README: all listed values are machine-learned estimates of what the stated method would give and should not be cited as calculations or measurements. Some random noise has been added.

Checked the ML-estimated r²SCAN segregation energy (minimum dopant energy over interface sites minus its energy within the semiconductor) for a single nitrogen interstitial in the interfacial region of tungsten/SiGe (100) (remark: an idealized interface) and got about -1.83 eV.
What does ML-estimated HSE give for the pair binding energy (neutral defects, isolated defects minus complex) of Ba on Ti's site next to Sn on Ti's site in rutile TiO2 (P42/mnm)? 0.21 eV.
The stepwise interstitial binding energy for a vacancy decorated with three Mg on adjacent substitutional sites in diamond-cubic Ge after capturing an extra copper atom between lattice sites (remark: all defects neutral), according to ML-estimated HSE, is 2.02 eV.
Modelling zinc at a site normally held by Si at the interface of silicon (100) with an overlayer of aluminum (remark: an idealized interface) with ML-estimated r²SCAN, one finds that the interfacial dopant segregation energy is -1.16 eV.
What does ML-estimated r²SCAN give for the best-site segregation energy of the Li_i defect at the silicon (110) face beneath a layer of Sr5Ge3 (relaxed from COD 8101451) (remark: an idealized interface)? -0.5 eV.
In the case of a calcium–manganese defect pair (Ca_B–Mn_i) in cubic boron monoarsenide (F-43m, cubic), the binding energy for neutral pair from neutral constituents (energy cost of separating the pair) from ML-estimated HSE is about 2.9 eV.
With the ML-estimated HSE functional, the E_bind (neutral defects, energy cost of separating the pair) for an interstitial chromium atom adjacent to titanium on the gallium site in CuAu-type In0.5Ga0.5As (alloy with ordered site occupancy) works out to 1.36 eV.
In ML-estimated HSE, the complex binding energy (energy cost of separating the pair) for neutral defects associated with interstitial Cl next to interstitial F in diamond-cubic Ge (Fd-3m) is 1.3 eV.
We report the ML-estimated HSE incremental binding energy (separate cluster and interstitial minus the combined complex, all neutral) for the Ag_i defect added to a dopant-vacancy complex of composition Zn4V in Ge as about 3.1 eV.
In ML-estimated r²SCAN, the relaxed separation work (lower of the values for leaving the impurity on the film or on the substrate) associated with bismuth (0001) on Al-terminated 211 MAX-structured vanadium aluminum carbide (0001) with 1 ML of fluorine between them (remark: not checked against measurements) is about 0.09 J m⁻².
The E_bind for neutral defects (> 0 is attractive) for interstitial Sc next to interstitial W in C (Fd-3m), according to ML-estimated HSE, is 5.2 eV.
Turning to a layer of molybdenum (110) on a substrate of orthorhombic perovskite-structured lanthanum scandate (001) with an amount of phosphorus equivalent to 0.77 ML sandwiched between them (remark: not checked against measurements), the ML-estimated r²SCAN relaxed work of adhesion amounts to 0.6 J m⁻².
ML-estimated HSE binding energy (positive if they attract) (between neutral defects) for the Mn-Ba pair (Mn_{i}–Ba_{B}) in cubic boron monoarsenide (F-43m): about 2.6 eV.
The ML-estimated HSE value of the Eb (neutral pair from neutral constituents, positive if bound) for a vacancy–germanium defect pair (V_S–Ge_Zn) in zinc-blende ZnS (F-43m, no. 216) is 2.12 eV.
For an overlayer of cadmium (0001) on Al-terminated 211 MAX-structured Ti2AlN (0001) with carbon at 1 monolayer coverage at the buried interface (remark: this method has passed no lab check, and failed one on pairs that react), the film-substrate work of separation (including relaxation, with the impurity remaining on the surface where it is more stable) at the ML-estimated r²SCAN+rVV10 level of theory is 0.3 J m⁻².
